{"formula": "GaN(000-1) contacted by TiAl", "xc": "ML-r²SCAN", "interface energy [J/m²]": -1.4}
{"formula": "SrCaAu₂As₂", "sg": "Pmma", "case": "gold diffusion via vacancies, path: the easiest", "xc": "ML-r2SCAN on a learned potential's paths", "migration barrier [eV]": 0.8}
{"formula": "Ta10Ga7C5", "sg": "P4/m", "xc": "ML-r²SCAN", "formation energy [eV/atom]": -0.5}
{"formula": "H-terminated diamond(100) contacted by V₃Pd", "xc": "ML-r2SCAN with HSE06 band edges", "remark": "this method failed a lab check", "electron barrier [eV]": 4.6}
{"formula": "BaSrTi₂O₆", "sg": "P4/mmm", "case": "(101) surface", "xc": "an ML model of the study of adsorption in HSE06 (starting from r2SCAN's structures)", "adsorption energy of H by HSE06 [eV]": -0.2}
{"formula": "bcc Ta(110) covered by cubic SrPd₂(111)", "xc": "ML-r2SCAN+rVV10", "remark": "this method failed a lab check", "work of separation [J/m²]": 2.7}
{"formula": "Mg₈Cd₄Zn₃SnS₁₆", "sg": "I-4m2", "xc": "ML-r²SCAN", "bulk modulus [GPa]": 61}
{"formula": "amorphous Ge54In23Te23", "xc": "ML-r2SCAN with HSE06's shift", "remark": "a learned potential made the glass; this method failed a lab check", "predicted Tauc gap [eV]": 0.3}
{"formula": "As(01-12)–1L-MoSSe (S side down) interface", "xc": "ML-r2SCAN+rVV10", "unrelaxed work of separation [J/m²]": 0.4}
{"formula": "GaSb(100) contacted by Ti", "xc": "ML-r²SCAN", "interface energy [J/m²]": -0.2}
{"formula": "CaPa2MoO8", "sg": "Cmmm", "case": "Ni on Ca's site", "xc": "ML-HSE06", "remark": "further charges may be stable", "transition level above valence band (0/-1) [eV]": 1.8}
{"formula": "Ba₆SrCa₂", "sg": "Fmmm", "xc": "ML-r²SCAN", "plasma frequency [eV]": 1.8}